CdGa4HgO8 (space group P-1), Y-for-Cd substitution by an ML model of the study of a defect (r²SCAN, against HSE06's band edges) (remark: further charges may be stable) => defect's formation energy in mid-gap, under the growth that favours it -0.29 eV
ordered CdTe0.5Se0.5 (space group I-42d), H interstitial defect, in the growth limit that most favours this defect by ML-r²SCAN+rVV10 with HSE06 band edges (remark: further charges may be stable) => formation energy with Fermi level in mid gap 1.57 eV